Task: estimate the ML-r2SCAN result for CaAl2 on GaP(001).
Answer: specific interface energy γ_i -0.07 J/m²

Q: What does ML-r2SCAN give for ZnS (001) with a CuGa2 overlayer?
A: The specific interface energy γ_i is 0.63 J/m².